rhombohedral MgY3Sr3Se8 (R-3m, No. 166) by ML-r2SCAN+rVV10 → ΔHf -2.15 eV atom⁻¹
cubic Ta2Sc2SrRa3O12 (Pn-3m, No. 224) by ML-r2SCAN (remark: without LO-TO splitting) → top zone-centre optical mode 814 cm⁻¹